compound; symmetry; theory; cohesive energy [eV/atom]
Al(CN3)(NH); P1; ML-r²SCAN+rVV10; 5.20
Sc3WRh4; Im-3m; ML-r²SCAN; 5.88
ordered SrSe0.5S0.5; I41/amd, tetragonal; ML-r²SCAN+rVV10; 4.84
Ba6Mg2Rh; P-31m; ML-r²SCAN+rVV10; 2.50
Sc4RuAl; F-43m; ML-r²SCAN; 4.77
MoTa2CN2; P3m1, trigonal; ML-r²SCAN; 7.41
RhBaAs; P213, cubic; ML-r²SCAN; 4.50
AgGa3Ba2Ge4; P-4m2, tetragonal; ML-r²SCAN; 3.48
LiPTeO5; P-1, triclinic; ML-r²SCAN; 4.65
Pd6Au2Zn; C2/m; ML-r²SCAN; 3.85
Zr2Zn3O7; P-421m, tetragonal; ML-r²SCAN; 5.59
PtRu6W; Amm2, orthorhombic; ML-r²SCAN; 6.53
Rh3Cu2Ga3Al15; P42/mmc, tetragonal; ML-r²SCAN; 4.09
PdTi3Se2C; Fd-3m, cubic; ML-r²SCAN; 5.44
Tl2PbSn2S4; P21/c; ML-r²SCAN+rVV10; 3.53
C15H13N3O2; Cmm2, orthorhombic; ML-r²SCAN+rVV10; 5.13